Estimates, from a fitted model

Table. ML-estimated transverse speed of sound [km/s].
Rb0.2K0.8Br is 1.6
ScTi2As is 3.4
C3Al4O12 is 5.0
K8Zn11.06Cu6.94Sb28 is 1.8
Al4C is 5.0
Ca14Sb11Zn is 2.4
Tm2O2.9S0.1 is 2.9
hexagonal Sr2SC [P63/mmc, hexagonal] is 2.5